Rough figures, taken from calculations and perturbed at random.

When magnesium interstitial migration in lanthanum aluminate (R-3c, rhombohedral, 2+ charge state) (remark: 2 of the search's elastic bands or relaxations gave no result, which could hide a lower path) is treated with approximate HSE06, the ΔEm for 3D migration is 0.4 eV.
For the W_sep for the magnesium telluride (11-20) [P6₃mc]/aluminum niobate (20-1) [C2/m] interface, the approximate r2SCAN+rVV10 value is 0.36 J m-2.
Approximate r2SCAN | boron interstitial migration in molybdenum disulfide (P6₃/mmc, bulk 2H, 1+ charge state) | upper bound to the energy barrier for migration in three dimensions | about 0.9 eV
Within the approximate r2SCAN approximation, the W_sep (unrelaxed) for the crystalline W₃Ir–amorphous zirconia interface, with 4.5 interfacial O atoms per nm² (remark: a learned potential made the glass) takes the value 3.69 J m-2.
For carbon at the nitrogen position complexed with magnesium at the aluminum position (C_N–Mg_Al) in 2H-aluminum nitride, we find the approximate r2SCAN E(d = 4.37 Å) − E(nearest pair) for q = -2 (lowest found) to be -0.53 eV.
